Estimates, from a fitted model

ML-estimated average volume per atom [Å³ per atom]:
K₂LiYF₆: 14.6
F₃H₆IN₂O₄V₈ [P1̄]: 11.0
SmOI: 25
Ca2V2S3O15: 12.3
FeCa₃O₃: 15.2
CsHCN2 [P212121]: 17.4
CsLi2Mg2H6: 13.3
Sr2CaZn3Si3O12: 13.1
Rb₂HfBr₁₂: 35
Sm₁.₉Tm₀.₁ZnO₄: 14.8
DyW₂P₂: 16.6
Lu6CrO12: 12.9
Be2GeAs4: 18.7
Sr₃LiV₂Pt₂O₁₃: 13.6
YbDy₃Ga₃H₃Pt: 16.8
ScZn₂Sn [Fm3̄m]: 18.6